an ML model of the study of a defect (r2SCAN+rVV10, against HSE06's band edges, with one trapped carrier's self-interaction removed) gives B on the C site (B_C) in monoclinic C1 I2 O1 Pt1 (C2/c) (remark: further charges may be stable) a defect's formation energy in mid-gap, under the growth that favours it of 2.48 eV.
an ML model of a learned potential gives a-Ge0.29Te0.12Se0.59 a density of 4.19 g/cm³.
ML-r2SCAN with HSE06 band edges predicts that CuGa2 on GaN(10-10) (remark: this method failed a lab check) has an electron barrier of 1.00 eV.
ML-r²SCAN gives a neutral S vacancy (V_S) in triclinic Fe1 S4 W3 (P-1) (S-rich conditions) a formation energy of 3.21 eV.
ML-r²SCAN gives amorphous Bi92Si8 oxide (remark: a learned potential made the glass) a static dielectric constant of 24.9.
ML-r²SCAN predicts that monoclinic Ca2 S6 Ta1 Tl1 (P21/c) has a mean electron effective mass of 0.63 m_e.
ML-r2SCAN+rVV10 predicts that a-Hf0.53Si0.16S0.31 (remark: a learned potential made the glass) has a Young's modulus of 122 GPa.
ML-r2SCAN with HSE06's shift predicts that a-Al0.43Hf0.39Si0.18O1.785 (remark: a learned potential made the glass; this method failed a lab check) has an estimated Tauc gap of 5.90 eV.
ML-r²SCAN predicts that tetragonal Mg1 Mo1 Zr2 (P4/mmm) has a bulk modulus of 89 GPa.
ML-r2SCAN and HSE06 predicts that monoclinic yttrium tantalate (P2/c) has a static dielectric constant of 15.7.
ML-HSE06 predicts that monoclinic Ga1 Mo1 O12 P2 Ta1 (Cc) has an estimated band gap of 3.94 eV.
ML-r2SCAN+U predicts that orthorhombic Fe1 O10 Ta1 Ti3 (Imma) has a formation energy of -2.99 eV/atom.
ML-r²SCAN gives monoclinic scandium carbodiimide (C2/m) (remark: without LO-TO splitting) a highest zone-center phonon frequency of 2090 cm-1.
ML-DD-r2SCANH with spin-orbit coupling predicts that Y21ScAl7Bi3O48 (P-1) has an estimated band gap of 4.58 eV.
ML-r2SCAN+rVV10 predicts that monoclinic As6 Ca6 Cd7 La1 Na1 O6 (Pm) has a formation energy of -1.71 eV/atom.
ML-r²SCAN predicts that Fe6Si2Ge (R3m) has a bulk modulus of 162 GPa.